Output of a DFT surrogate (not calculations).

We ran ML-r2SCAN on TiRhIn5 [P4/mmm] and found that its ΔHf is -0.3 eV per atom.

We ran ML-r2SCAN on Nb2PtAu2 [Immm, orthorhombic] and found that its rigidity modulus is 73 GPa.

We ran ML-PBEsol on a Sc2In(101) slab [Pnma, orthorhombic] and found that its work function φ is 3.7 eV.

When the (011) surface of K2ZnZrSe4 [Fddd] is calculated with ML-r2SCAN+rVV10, the surface formation energy is 0.3 J/m².

We ran ML-r2SCAN+rVV10 on glassy Si–Zr–O–N (24.4 at.% Si, 13.1 at.% Zr, 37.5 at.% O and 25 at.% N) (remark: a learned potential made the glass) and found that its material density is 3.7 g/cm^3.

When KSi2 [P-3m1] is calculated with ML-r2SCAN, the rigidity modulus is 24 GPa.

We ran ML-r2SCAN+rVV10 with HSE06 band edges on a Li2AgSb(110) [F-43m]/LuNiSb(110) [F-43m] heterostructure and found that its valence-band offset (Li2AgSb minus LuNiSb) is 0.2 eV.

We ran ML-r2SCAN on a CaCd2O3(01-12) slab [P-3m1, trigonal] and found that its surface formation energy is 0.8 J/m².

When Tl2MnP2 [R-3m, rhombohedral] is calculated with ML-rev-vdW-DF2, the ΔHf is -0.1 eV per atom.

When a F substitutional on S in lisiguangite (BiCuPtS3) (under the most favorable growth conditions for the defect) is calculated with ML-r2SCAN with HSE06 band edges (remark: further charges may be stable), the ΔHf (EF = E_VBM + Eg/2) is 1.3 eV.

We ran ML-r2SCAN+rVV10 on an YZnAsO(111) slab [P4/nmm, tetragonal] and found that its valence band maximum below the vacuum level is 4.0 eV.

When the crystalline VW/amorphous ZrO2 interface is calculated with ML-r2SCAN (remark: a learned potential made the glass; this method failed a lab check), the effective work function is 3.8 eV.

We ran ML-r2SCANh on LaZrTaO6 [Pna21, orthorhombic] and found that its optical dielectric constant is 4.5.

We ran ML-r2SCAN, quasi-harmonic to first order on HfFe2P2 [Fm-3m] and found that its average linear CTE at 300 K (r2SCAN) is 9 ppm/K.

When the BaZr0.5Sn0.5O3/CaZrO3 interface, strained to PbGeO3 (001) is calculated with an ML model of a dielectric-dependent hybrid + spin-orbit coupling (remark: this method failed a lab check), the valence-band offset (BaZr0.5Sn0.5O3 minus CaZrO3) is -0.1 eV.

When a (100) slab of SrScO(AsO4) [C2/c, monoclinic] (from the bulk band edges) is calculated with ML-HSE06, the valence band maximum below the vacuum level is 7.4 eV.

When a C substitutional on P in Ba2CaAl2P4 [C2/m, monoclinic] is calculated with ML-DD-RSH-CAM (remark: further charges may be stable), the (0/-1) level relative to the valence band maximum is 0.1 eV.

We ran ML-r2SCAN+rVV10 on RbBr(100) [Fm-3m]/Pd2B(110) [Pnnm] (remark: this method failed a lab check) and found that its work of separation is 0.6 J/m².

We ran ML-r2SCAN+rVV10 on Cu2CdSnTe4(101) [I-42m]/CsF(100) [Fm-3m] (remark: this method failed a lab check) and found that its work of separation is 0.3 J/m².

When a N substitutional on Se in KZnAuSe2 [Cmme, orthorhombic] is calculated with ML-r2SCAN+rVV10 with HSE06 band edges (remark: further charges may be stable), the (0/-1) level relative to the valence band maximum is 0.6 eV.

When the Pd3Y/amorphous Al2O3 interface is calculated with ML-r2SCAN (remark: a learned potential made the glass), the work of adhesion Wad for rigid separation is 1.9 J/m².

When interstitial Be in HgZnBe2S4 [Cm] (in the growth that favours it most) is calculated with ML-r2SCAN+rVV10 with HSE06 band edges (remark: further charges may be stable), the ΔHf (EF = E_VBM + Eg/2) is 2.6 eV.

When LiCd2InSb4 [Pc, monoclinic] is calculated with ML-r2SCAN, the optical dielectric constant is 19.

When BeGeB2N4 [I-42m, tetragonal] is calculated with ML-r2SCAN, the static dielectric constant κ is 9.

When ScNb3Cr2C6 [P-6m2] is calculated with ML-r2SCAN, the electrical resistivity at 300 K is 81 μΩ·cm.

We ran ML-r2SCAN on a RbH2I3O9(001) slab [P1, triclinic] and found that its surface formation energy is 0.3 J/m².

We ran ML-r2SCAN+rVV10 on a LiBi5Te2(11-20) slab [R3m, rhombohedral] and found that its work function φ is 4.3 eV.

We ran ML-r2SCAN with hybrid band edges on the 4H-SiC–amorphous Zr0.8Au0.2O1.63N0.18 interface (remark: a learned potential made the glass; this method failed a lab check) and found that its conduction band offset (barrier for electrons) is -0.1 eV.

We ran ML-r2SCAN+rVV10 on Ba7TePt3Se7 [Cmcm, orthorhombic] and found that its ΔHf is -1.8 eV per atom.

When the Ga2AsP–amorphous Si0.7Y0.3O1.85 interface is calculated with ML-r2SCAN with hybrid band edges (remark: a learned potential made the glass; this method failed a lab check), the conduction band offset (barrier for electrons) is 2.7 eV.

We ran ML-r2SCAN on glassy Al–Si–Ti–O (15.4 at.% Al, 14.4 at.% Si, 6.1 at.% Ti and 64.1 at.% O) (remark: a learned potential made the glass) and found that its εs is 7.3.

We ran ML-r2SCAN+rVV10 on glassy SiN:H (21 at.% Si, 38 at.% N and 41 at.% H, 2.522 g/cc) (remark: a learned potential made the glass) and found that its ΔEf is -0.7 eV per atom.